Learned estimates of DFT results for real and hypothetical materials:

[ML-r2SCAN] stack with a mixed oxide of tin (75%) and boron (25%) between amorphous SiO2 and amorphous HfO2 (remark: a learned potential made the glass; this method failed a lab check; the HfO2 is largely crystalline): threshold shift = -0.041 V
[ML-r2SCAN] stack with a mixed oxide of tellurium (75%) and scandium (25%) between amorphous SiO2 and amorphous HfO2 (remark: a learned potential made the glass; this method failed a lab check; the HfO2 is largely crystalline): threshold shift = -0.703 V
[ML-r2SCAN] amorphous SiO2/HfO2 with an oxide layer of 50% Lu and 50% Gd (remark: a learned potential made the glass; this method failed a lab check; the HfO2 is largely crystalline): threshold shift = -0.344 V
[ML-r2SCAN] stack with a mixed oxide of silver (50%) and thulium (50%) between amorphous SiO2 and amorphous HfO2 (remark: a learned potential made the glass; this method failed a lab check; the HfO2 is largely crystalline): threshold shift = -0.814 V
[ML-r2SCAN] stack with a mixed oxide of promethium (75%) and tin (25%) between amorphous SiO2 and amorphous HfO2 (remark: a learned potential made the glass; this method failed a lab check; the HfO2 is largely crystalline): threshold shift = -0.437 V
[ML-r2SCAN] stack with a mixed oxide of calcium (75%) and neodymium (25%) between amorphous SiO2 and amorphous HfO2 (remark: a learned potential made the glass; this method failed a lab check; the HfO2 is largely crystalline): threshold shift = -0.815 V
[ML-r2SCAN] amorphous SiO2/HfO2 with an oxide layer of 50% Ag and 50% Sc, at 3.6×10¹⁴ cations/cm² (remark: a learned potential made the glass; this method failed a lab check; the HfO2 is largely crystalline): threshold shift = -0.736 V
[ML-r2SCAN] stack with a mixed oxide of zirconium (75%) and bismuth (25%) between amorphous SiO2 and amorphous HfO2 (remark: a learned potential made the glass; this method failed a lab check; the HfO2 is largely crystalline): threshold shift = -0.282 V
[ML-r2SCAN] stack with a mixed oxide of bismuth (50%) and gallium (50%) between amorphous SiO2 and amorphous HfO2 (remark: a learned potential made the glass; this method failed a lab check; the HfO2 is largely crystalline): threshold shift = -0.378 V
[ML-r2SCAN] amorphous SiO2/HfO2 with an oxide layer of 75% Yb and 25% Y (remark: a learned potential made the glass; this method failed a lab check; the HfO2 is largely crystalline): threshold shift = -0.297 V
[ML-r2SCAN] stack with a mixed oxide of molybdenum (50%) and yttrium (50%) between amorphous SiO2 and amorphous HfO2 (remark: a learned potential made the glass; this method failed a lab check; the HfO2 is largely crystalline): threshold shift = -0.257 V
[ML-r2SCAN] stack with a mixed oxide of dysprosium (50%) and uranium (50%) between amorphous SiO2 and amorphous HfO2 (remark: a learned potential made the glass; this method failed a lab check; the HfO2 is largely crystalline): threshold shift = -0.189 V
[ML-r2SCAN] stack with a mixed oxide of beryllium (50%) and protactinium (50%) between amorphous SiO2 and amorphous HfO2 (remark: a learned potential made the glass; this method failed a lab check; the HfO2 is largely crystalline): threshold shift = -0.064 V
[ML-r2SCAN] stack with a mixed oxide of yttrium (75%) and praseodymium (25%) between amorphous SiO2 and amorphous HfO2 (remark: a learned potential made the glass; this method failed a lab check; the HfO2 is largely crystalline): threshold shift = -0.457 V
[ML-r2SCAN] stack with a mixed oxide of technetium (75%) and tellurium (25%) between amorphous SiO2 and amorphous HfO2 (remark: a learned potential made the glass; this method failed a lab check; the HfO2 is largely crystalline): threshold shift = -0.337 V
[ML-r2SCAN] amorphous SiO2/HfO2 with an oxide layer of 75% Yb and 25% Be (remark: a learned potential made the glass; this method failed a lab check; the HfO2 is largely crystalline): threshold shift = -0.227 V
[ML-r2SCAN] stack with a mixed oxide of tantalum (50%) and tin (50%) between amorphous SiO2 and amorphous HfO2 (remark: a learned potential made the glass; this method failed a lab check; the HfO2 is largely crystalline): threshold shift = -0.164 V
[ML-r2SCAN] amorphous SiO2/HfO2 with an oxide layer of 75% Sn and 25% Ti (remark: a learned potential made the glass; this method failed a lab check; the HfO2 is largely crystalline): threshold shift = -0.071 V
[ML-r2SCAN] stack with a mixed oxide of tin (75%) and zirconium (25%) between amorphous SiO2 and amorphous HfO2 (remark: a learned potential made the glass; this method failed a lab check; the HfO2 is largely crystalline): threshold shift = -0.057 V
[ML-r2SCAN] stack with a mixed oxide of sodium (50%) and niobium (50%) between amorphous SiO2 and amorphous HfO2 (remark: a learned potential made the glass; this method failed a lab check; the HfO2 is largely crystalline): threshold shift = -1.029 V
[ML-r2SCAN] stack with a mixed oxide of indium (75%) and gadolinium (25%) between amorphous SiO2 and amorphous HfO2 (remark: a learned potential made the glass; this method failed a lab check; the HfO2 is largely crystalline): threshold shift = -0.222 V
[ML-r2SCAN] stack with a mixed oxide of lanthanum (50%) and zirconium (50%) between amorphous SiO2 and amorphous HfO2 (remark: a learned potential made the glass; this method failed a lab check; the HfO2 is largely crystalline): threshold shift = -0.400 V
[ML-r2SCAN] amorphous SiO2/HfO2 with an oxide layer of 50% Ca and 50% Ta (remark: a learned potential made the glass; this method failed a lab check; the HfO2 is largely crystalline): threshold shift = -0.472 V
[ML-r2SCAN] stack with a mixed oxide of beryllium (75%) and vanadium (25%) between amorphous SiO2 and amorphous HfO2 (remark: a learned potential made the glass; this method failed a lab check; the HfO2 is largely crystalline): threshold shift = 0.089 V